Approximate values from a learned model for possibly hypothetical materials (not simulated directly)

We ran ML-r²SCAN+rVV10 on amorphous aluminum hafnium titanium boron oxide (Hf/(Al+Hf+Ti+B) = 0.3, Ti/(Al+Hf+Ti+B) = 0.15, B/(Al+Hf+Ti+B) = 0.13) (remark: a learned potential made the glass) and found that its Young's modulus is 135 GPa.